Estimates, from a fitted model

# ML-estimated fundamental band gap [eV]; ML-estimated formation energy [eV/atom]; ML-estimated Debye temperature θ_D [K]; ML-estimated average atomic volume [Å³]
Al0.75In0.25N | 3.98 -1.22 693 11.5
ordered RbTe0.5S1.5 | 2.26 -0.83 154 33
MgAg2GeS4 | 2.73 -0.66 247 22
Ag3PSe3 | 1.99 -0.15 132 23
AlK3B2S6 | 3.51 -1.17 232 25
NaMg2Cr3O12 (P-1) | 2.40 -2.08 426 13.4
Cs6Sn2Se7 | 2.36 -1.18 122 41
NaLu0.94Ho0.06S2 | 3.95 -2.07 298 22
Sr0.7Ba0.3Li2SnS4 | 2.96 -1.42 282 23
Lu0.47Er0.53VO4 | 3.65 -3.15 410 13.0
Mn3Pr2As4O12 | 2.88 -2.21 352 14.1
Sb2S0.1Se2.9 | 1.16 -0.26 174 27
Cu5Nb11O30 | 1.79 -2.45 424 11.7
Ti3Eu2CaO10 | 2.71 -3.46 536 11.8
Ir6Ga32O21 | 1.83 -1.39 328 13.8
RbBi2S3Cl | 1.45 -0.81 169 29
BN0.94S0.06 | 5.46 -1.32 1082 9.1
KAg0.15Cu1.85BiS3 | 1.28 -0.58 216 22
CuVCs2S4 | 1.80 -1.13 183 29
Zn0.97Hg0.03Se | 2.38 -0.83 267 23
Rb3P | 0.87 -0.34 142 41
BiBrCaO2 | 3.45 -2.10 217 20
Si0.1Ge0.9PbS3 | 2.37 -0.52 200 25
Ce0.98Pr0.02O2 | 3.22 -3.79 452 13.3